Surrogate-model predictions

When orthorhombic Ge$_2$ON$_2$(110) on an orthorhombic ZrO$_2$(210) substrate is calculated with ML-r2SCAN+rVV10, the interface separation energy is 2.08 J/m^2.

We ran ML-r2SCAN+rVV10 on trigonal Sb$_2$Te(0001) on a tetragonal Cu$_2$WS$_4$(001) substrate (remark: this method failed a lab check: work of separation) and found that its interface separation energy is 0.28 J/m^2.

We ran ML-r2SCAN+rVV10 on hexagonal ZrTe(10$\bar{1}$0) on a hexagonal NdGa$_2$(10$\bar{1}$1) substrate and found that its interface separation energy is 1.05 J/m^2.

We ran ML-r2SCAN+rVV10 on cubic Au(110) on a tetragonal Ti$_2$N(110) substrate and found that its interface separation energy is 4.13 J/m^2.